| compound | space group | case | method | remark | result |
|---|---|---|---|---|---|
| triclinic lanthanum scandium oxide (La7Sc8O24) | P1 | - | ML-r2SCAN+U | - | shear modulus 68 GPa |
| ZrSiS/ML GaSe contact | - | - | ML-r2SCAN+rVV10 with HSE06 band edges | this method failed a lab check | electron barrier 1.5 eV |
| glassy Si10Sb16Te48Se26 | - | - | ML-r2SCAN+D3 | a learned potential made the glass | estimated gap without tail states 1.2 eV |
| rhombohedral sodium molybdenum chloride (Na2MoCl6) | R-3 | - | ML-r2SCAN+U+rVV10 | - | electron effective mass 3 electron masses |
| monoclinic Mg-U-Co-Sn compound Mg8U15Co15Sn12 | P21/c | Sn and U on each other's sites, charge: 0 | ML-DFT (r2SCAN) | - | energy to exchange two nearby atoms 1.4 eV |
| Ca3GdSc2AlO9 | I4mm | at 300 K | ML-DFT (r2SCAN) | - | isotopically pure lattice thermal conductivity 2.4 W/(m K) |
| stack with a mixed oxide of phosphorus (50%) and protactinium (50%) between amorphous SiO2 and amorphous HfO2 | - | - | ML-DFT (r2SCAN) | a learned potential made the glass; this method failed a lab check; the HfO2 is largely crystalline | threshold shift -0.44 V |
| film of cubic GaP (110) on cubic RbCaF3 (110) | - | - | ML-r2SCAN+rVV10 | this method failed a lab check | work of separation 0.9 J/m² |
| orthorhombic Sr4DyGeB3O12 | Fdd2 | - | ML-DFT (r2SCAN) | - | static dielectric constant 11 |
| glassy 45.6ZrO2·37.4TiO2·9.4Ta2O5·7.6Nb2O5 | - | - | ML-r2SCAN+rVV10 | a learned potential made the glass | Young's modulus 116 GPa |
| Mn5Ge3 | C2/c | (100) surface | ML-DFT (r2SCAN) | - | work function 4.2 eV |
| La2BaO4 | P4/ncc | O migration by the vacancy mechanism, charge: -2, path: the easiest | ML-r2SCAN on a learned potential's paths | - | migration barrier 0.5 eV |
| orthorhombic Ba4GeO3 | Cmcm | - | ML-DFT (r2SCAN) | - | phonon-limited resistivity at 300 K 109 μΩ cm |
| triclinic C8H12FNO4S | P-1 | - | ML-r2SCAN+rVV10 | - | shear modulus 6 GPa |
| Hf2Rh6B | Fm-3m | (111) surface | an ML model of the study of adsorption in HSE06+D4 (starting from r2SCAN's structures) | - | adsorption energy of CO by HSE06+D4 -2.5 eV |
| tetragonal Li2FeAs2O7 | P-421m | V_O[0] center, oxygen chemical potential at its upper limit | ML-r2SCAN+U | - | formation energy 2.2 eV |